ML-r²SCAN predicts that tetragonal CuIrO<sub>6</sub>W in P4<sub>2</sub>nm has a bare plasma frequency ω<sub>pl</sub> of 0.63 eV.

ML-r2SCAN, from the Fermi surface predicts that tetragonal Co<sub>17</sub>Fe<sub>3</sub>Mo<sub>12</sub>Rh<sub>7</sub> in I4<sub>1</sub>/a has an average plasma frequency of 2.45 eV.

ML-r²SCAN predicts that cubic FeGaHfRh in F-43m has a bare plasma frequency ω<sub>pl</sub> of 1.40 eV.

ML-r2SCAN+rVV10 gives NaLuCuSe3 in Cmcm a bare plasma frequency ω<sub>pl</sub> of 2.16 eV.

ML-r²SCAN gives triclinic As<sub>3</sub>N<sub>3</sub>Nb<sub>2</sub>O<sub>4</sub>Rh<sub>4</sub> in P1 a bare plasma frequency ω<sub>pl</sub> of 1.93 eV.

ML-r²SCAN predicts that TaNbSe6 in Pm has a bare plasma frequency ω<sub>pl</sub> of 1.92 eV.

ML-r²SCAN predicts that tetragonal Rh<sub>5</sub>ScSi<sub>2</sub>Y<sub>2</sub> in P4/mbm has a bare plasma frequency ω<sub>pl</sub> of 3.78 eV.

ML-r²SCAN gives monoclinic NiSe<sub>3</sub>Te in C2/m a bare plasma frequency ω<sub>pl</sub> of 2.12 eV.

ML-r²SCAN gives monoclinic B<sub>2</sub>Cu<sub>2</sub>In in C2/c a bare plasma frequency ω<sub>pl</sub> of 4.80 eV.

ML-r²SCAN gives monoclinic Ag<sub>5</sub>Ba<sub>4</sub>Pd<sub>2</sub> in P2/m a bare plasma frequency ω<sub>pl</sub> of 2.99 eV.

ML-r2SCAN+rVV10 gives monoclinic CaHfSe<sub>4</sub>Ti<sub>2</sub> in P2/m a bare plasma frequency ω<sub>pl</sub> of 2.44 eV.

ML-r²SCAN predicts that tetragonal Mg<sub>5</sub>Mn in P4/mmm has a bare plasma frequency ω<sub>pl</sub> of 5.74 eV.

ML-r²SCAN predicts that Sr3IrZn in Pmmn has a bare plasma frequency ω<sub>pl</sub> of 2.81 eV.

ML-r²SCAN gives cubic MgNiZn<sub>6</sub> in Pm-3 a bare plasma frequency ω<sub>pl</sub> of 5.78 eV.

ML-r2SCAN+rVV10 gives orthorhombic Mo<sub>2</sub>TcU<sub>8</sub>V in Imm2 a bare plasma frequency ω<sub>pl</sub> of 2.71 eV.

ML-r²SCAN predicts that Sc4Co2RhGa in R-3m has a bare plasma frequency ω<sub>pl</sub> of 2.76 eV.

ML-r²SCAN predicts that KTiCd5 in Ima2 has a bare plasma frequency ω<sub>pl</sub> of 2.64 eV.

ML-r²SCAN predicts that monoclinic BeLu<sub>3</sub>Ni<sub>2</sub>Si<sub>9</sub> in P2/c has a bare plasma frequency ω<sub>pl</sub> of 3.26 eV.

ML-r²SCAN predicts that orthorhombic BiGe<sub>6</sub>Sn in Pmm2 has a bare plasma frequency ω<sub>pl</sub> of 4.32 eV.

ML-r²SCAN gives tetragonal AlNi<sub>4</sub>Sb<sub>3</sub> in I4/mmm a bare plasma frequency ω<sub>pl</sub> of 5.27 eV.

ML-r²SCAN gives hexagonal AlCo<sub>14</sub> in P6<sub>3</sub>/m a bare plasma frequency ω<sub>pl</sub> of 5.23 eV.

ML-r²SCAN gives orthorhombic Al<sub>2</sub>NiRu<sub>2</sub>Zn<sub>2</sub> in Pmmm a bare plasma frequency ω<sub>pl</sub> of 4.65 eV.

ML-r²SCAN predicts that La2InIr4Ge3 in P-4m2 has a bare plasma frequency ω<sub>pl</sub> of 3.64 eV.

ML-r²SCAN gives triclinic GePt<sub>5</sub>Zn<sub>2</sub> in P-1 a bare plasma frequency ω<sub>pl</sub> of 4.15 eV.